ML estimates for possibly hypothetical materials (not calculations)

Within ML-r2SCAN+rVV10, melt-quenched amorphous Hf<sub>34</sub>Sb<sub>20</sub>S<sub>46</sub> (at.%) (remark: a learned potential made the glass) is found to have a material density of 7.85 g/cm^3.